Compound & Method & Areal energy density of the interface [J m⁻²] \\
\hline
Pt on SiGe(110) & ML-r2SCAN & -3.57 \\
diamond(110) contacted by ScPd₂Ga & ML-r2SCAN & 3.94 \\
VPt2 on Ge(001) & ML-r2SCAN & 0.50 \\
β-Ga₂O₃(100) contacted by ScRu & ML-r2SCAN & -2.95 \\
AlAs(001) contacted by NbIr₃ & ML-r2SCAN & 1.11 \\
Ti2Ga on BAs(001) & ML-r2SCAN & 0.69 \\
CdS(101̄0) contacted by PdSn₃ & ML-r2SCAN & 0.55 \\
BP(110) contacted by Tl & ML-r2SCAN & 1.77 \\
α-Ga₂O₃(0001) contacted by SrSi & ML-r2SCAN & -3.77 \\
GaN(101̄0) contacted by YSb & ML-r2SCAN & 0.85 \\
CdZnTe₂(001) contacted by TiPdGe & ML-r2SCAN & 0.81 \\
α-Ga₂O₃(112̄0) contacted by HfC & ML-r2SCAN & -3.08 \\
4H-SiC(0001) contacted by Ti₃Ir & ML-r2SCAN & 0.79 \\
RhSi on Ga2AsSb(110) & ML-r2SCAN & 0.95 \\
ZnO(0001̄) contacted by Gd₃Si₅ & ML-r2SCAN & -3.69 \\
O-terminated diamond(001) contacted by OsB₂ & ML-r2SCAN & -1.05 \\